formula & symmetry & system & method & remark & result \\
\hline
amorphous In68Ga24Si8 oxide & - & - & ML-r²SCAN+rVV10 & a learned potential made the glass & energy of formation ΔE$_f$ -1.94 eV/atom \\
Ba2MnSi2O7 & P-421m & (001) surface, from the bulk band edges & ML-r²SCAN+U & - & VBM depth below vacuum 2.31 eV \\
RbNaPPo2S & C2/m & - & ML-HSE06 & - & predicted electronic band gap 0.94 eV \\
PdIn2 & C2/m & (100) surface & ML-RPBE & - & HCOO adsorption energy (RPBE) -0.80 eV \\
Be3 Mn1 S4 & No. 160 & S$_{\mathrm{i}}$ & ML-r²SCAN with HSE06 band edges & further charges may be stable & (+/0) level relative to the valence band maximum 0.37 eV \\
Ag35 Mg17 P14 Pt1 & No. 46 & - & ML-PBEsol & - & K$_0$ 90 GPa \\
Al$_x$Ga$_{1-x}$P (x = 0.8125)/AlP heterojunction, coherently strained to (110)-oriented GaAs & - & - & ML-HSE06 + SOC & this method failed a lab check & VBO (Al$_{0.8125}$Ga$_{0.1875}$P relative to AlP) 0.11 eV \\
amorphous In44Zn34W15Ga7 oxide & - & - & ML-r²SCAN+rVV10 & a learned potential made the glass & Young's modulus 91 GPa \\
TiCr2 & Cmcm & Cr migration by the interstitial mechanism, path: the easiest & ML-r²SCAN on a learned potential's paths & - & migration energy ΔE$_m$ 0.39 eV \\
RbVH3BP2O10 & C2/c & - & ML-r²SCAN+U & - & predicted electronic band gap 1.78 eV \\
Ag6 Ca1 Cu6 & No. 71 & - & ML-PBEsol & - & predicted electronic band gap 0.00 eV \\
Au1 Cd1 Ge1 Se3 & No. 198 & - & ML-r²SCAN+rVV10 & - & G 10.6 GPa \\
In0.25Ga0.75As0.1875Sb0.8125/In0.875Al0.125As0.8125Sb0.1875 on GaSb(001) & - & - & ML-HSE06 + SOC & this method failed a lab check & CBO (In$_{0.875}$Al$_{0.125}$As$_{0.8125}$Sb$_{0.1875}$ relative to In$_{0.25}$Ga$_{0.75}$As$_{0.1875}$Sb$_{0.8125}$) -0.41 eV \\
In$_{0.3125}$Al$_{0.6875}$As$_{0.5625}$P$_{0.4375}$/In$_x$Al$_{1-x}$As (x = 0.375) heterojunction, coherently strained to (001)-oriented InSb & - & - & ML-HSE06 + SOC & this method failed a lab check & VBO (In$_{0.3125}$Al$_{0.6875}$As$_{0.5625}$P$_{0.4375}$ relative to In$_{0.375}$Al$_{0.625}$As) -0.03 eV \\
Rh (001)/YTaO$_4$ ($\bar{1}$11) stack & - & - & ML-r²SCAN+rVV10 with HSE06 band edges & - & n-type Schottky barrier height 2.27 eV \\
Sr3B2N4 & Fd-3m & - & ML-r2SCAN & - & isotropic average of the lattice thermal conductivity tensor at room temperature without isotopic disorder (phonon Boltzmann equation, r2SCAN meta-GGA) 2.04 W/(m·K) \\
Cs2 Na2 O2 Se2 Si1 & No. 47 & - & ML-r2SCAN & - & m$_h$ 2.31 m₀ \\
Fe1 Ga1 Mn1 S1 Te3 & No. 31 & - & ML-HSE06 & - & predicted electronic band gap 1.19 eV \\
Hf1 Mo2 O8 & No. 148 & - & ML-r²SCAN+rVV10, averaged at 300 K & - & average hole effective mass 7.3 m₀ \\
Ag1 Ga1 Hg2 S4 & No. 8 & As$_{\mathrm{S}}$ & an ML model of the study of a defect (r²SCAN+rVV10, against HSE06's band edges) & further charges may be stable & ΔH$_f$ of the defect at E$_F$ = E$_{VBM}$ + E$_g$/2 in its most favorable growth limit 0.98 eV \\
Fe1 La1 O6 Sr1 Ta1 & No. 7 & - & ML-r²SCAN+U & without LO-TO splitting & highest optical phonon frequency at Γ 772 cm⁻¹ \\
Li3 Sb2 Tb1 & No. 216 & Li_Tb + Tb_Li antisite pair, charge: 0 & ML-r2SCAN & - & close anti-site pair energy 1.06 eV \\
Ca1 O7 P2 Pd1 & No. 74 & C$_{\mathrm{O}}$ & ML-r²SCAN with HSE06 band edges & further charges may be stable & (0/-) level relative to the valence band maximum 1.40 eV \\
In2GaNi3B2Rh & Cmcm & (130) surface & ML-r2SCAN & - & DFT-r2SCAN H$_2$O adsorption energy -0.57 eV \\